| Crystal | Theory | Remark | Formation energy per atom (E_form) [eV per atom] |
|---|---|---|---|
| amorphous B0.67Zn0.18Te0.15O1.485 | ML-r2SCAN+rVV10 | a learned potential made the glass | -2.13 |
| amorphous Mo0.59Cr0.41 | ML-r²SCAN | a learned potential made the glass | 0.45 |
| amorphous CH (atomic ratio C:H = 50:50, 1.506 g/cc) | ML-r2SCAN+rVV10 | a learned potential made the glass | 0.06 |
| amorphous Ga0.28As0.41S0.31 | ML-r2SCAN+rVV10 | a learned potential made the glass | -0.32 |
| amorphous W0.78Co0.22 | ML-r²SCAN | a learned potential made the glass | 0.36 |
| amorphous Ti0.76Ge0.15Sb0.09 | ML-r2SCAN+rVV10 | a learned potential made the glass | -0.33 |
| amorphous Ge0.14As0.14Sb0.34Te0.38 | ML-r2SCAN+rVV10 | a learned potential made the glass | 0.07 |
| amorphous aluminum hafnium lead silicon oxynitride (Hf/(Al+Hf+Pb+Si) = 0.19, Pb/(Al+Hf+Pb+Si) = 0.17, Si/(Al+Hf+Pb+Si) = 0.15, N/(N+O) = 0.69) | ML-r2SCAN+rVV10 | a learned potential made the glass | -1.78 |
| amorphous silicon magnesium oxynitride (Mg/(Si+Mg) = 0.06, N/(N+O) = 0.14) | ML-r2SCAN+rVV10 | a learned potential made the glass | -2.64 |
| amorphous N61W28Sc11 oxide | ML-r2SCAN+rVV10 | a learned potential made the glass | -1.84 |
| amorphous Al49Te36Zr15 oxide | ML-r2SCAN+rVV10 | a learned potential made the glass | -2.45 |
| amorphous Mo79Zr13Hf8 | ML-r²SCAN | a learned potential made the glass | 0.24 |
| amorphous Hf37Al34Zr29 oxide | ML-r2SCAN+rVV10 | a learned potential made the glass | -3.56 |
| amorphous Ta0.18Sb0.35S0.47 | ML-r2SCAN+rVV10 | a learned potential made the glass | -0.45 |
| amorphous As0.2Se0.28S0.52 | ML-r2SCAN+rVV10 | a learned potential made the glass | 0.04 |
| amorphous Nb52Hf43Sb5 oxide | ML-r2SCAN+rVV10 | a learned potential made the glass | -3.14 |
| amorphous Hf0.21Co0.08P0.71 | ML-r²SCAN | a learned potential made the glass | -0.57 |
| amorphous Ni0.18Si0.53B0.29 | ML-r²SCAN | a learned potential made the glass | 0.17 |
| amorphous Lu0.52Hf0.43Ti0.05O1.74 | ML-r2SCAN+rVV10 | a learned potential made the glass | -3.74 |
| amorphous Ti0.56Ca0.29B0.15 | ML-r²SCAN | a learned potential made the glass | 0.10 |
| amorphous Al0.47Ca0.33Si0.2O1.435 | ML-r2SCAN+rVV10 | a learned potential made the glass | -3.25 |
| glassy 90SiO₂-10TiO₂ (mol%) | ML-r2SCAN+rVV10 | a learned potential made the glass | -3.00 |
| amorphous Ca83Zr10La7 | ML-r²SCAN | a learned potential made the glass | 0.12 |
| amorphous Sn57In35Ta8 oxide | ML-r2SCAN+rVV10 | a learned potential made the glass | -1.88 |